Predictions of a model fitted to DFT for possibly hypothetical materials.

With an ML model of a learned potential, we obtain for non-crystalline S-Ge-Sb (34 at.% Ge and 3 at.% Sb, balance S) a density of 2.88 g/cm³.
Calculations on non-crystalline aluminum germanium strontium oxide (Ge/(Al+Ge+Sr) = 0.31, Sr/(Al+Ge+Sr) = 0.08) with an ML model of a learned potential yield a density of 3.35 g/cm³.
With an ML model of a learned potential, we obtain for non-crystalline Te-Ga-S-Se-Ge (14 at.% Ga, 13 at.% S, 12 at.% Se and 10 at.% Ge, balance Te) a density of 4.95 g/cm³.
Calculations on non-crystalline Se-Ge-Te (29 at.% Ge and 9 at.% Te, balance Se) with an ML model of a learned potential yield a density of 4.08 g/cm³.
With an ML model of a learned potential, we obtain for non-crystalline tantalum silicon aluminum oxide (Si/(Ta+Si+Al) = 0.37, Al/(Ta+Si+Al) = 0.18) a density of 4.46 g/cm³.
Calculations on non-crystalline SiScON (22.2 at.% Si, 15.4 at.% Sc, 51.7 at.% O and 10.6 at.% N) with an ML model of a learned potential yield a density of 2.97 g/cm³.
With an ML model of a learned potential, we obtain for non-crystalline TaSiON (20.3 at.% Ta, 11.9 at.% Si, 54.2 at.% O and 13.6 at.% N) a density of 5.52 g/cm³.
Calculations on amorphous As93Y7 oxide with an ML model of a learned potential yield a density of 3.63 g/cm³.
Calculations on amorphous Ga24Se59S17 with an ML model of a learned potential yield a density of 4.07 g/cm³.
With an ML model of a learned potential, we obtain for non-crystalline gallium tantalum scandium aluminum oxide (Ta/(Ga+Ta+Sc+Al) = 0.3, Sc/(Ga+Ta+Sc+Al) = 0.21, Al/(Ga+Ta+Sc+Al) = 0.14) a density of 5.28 g/cm³.
With an ML model of a learned potential, we obtain for non-crystalline S-Si-As-Te (19 at.% Si, 17 at.% As and 5 at.% Te, balance S) a density of 2.35 g/cm³.
With an ML model of a learned potential, we obtain for amorphous As14Ge15Ga8S63 a density of 2.83 g/cm³.
Calculations on non-crystalline SiYScON (27.3 at.% Si, 8.6 at.% Y, 3.1 at.% Sc, 38.4 at.% O and 22.6 at.% N) with an ML model of a learned potential yield a density of 3.37 g/cm³.
With an ML model of a learned potential, we obtain for non-crystalline Se-As-Si (25 at.% As and 21 at.% Si, balance Se) a density of 3.49 g/cm³.
With an ML model of a learned potential, we obtain for non-crystalline SiAlHfON (18.5 at.% Si, 13.4 at.% Al, 4.3 at.% Hf, 60 at.% O and 3.8 at.% N) a density of 3.08 g/cm³.
Calculations on amorphous Si67Mg19Al14 oxide with an ML model of a learned potential yield a density of 2.38 g/cm³.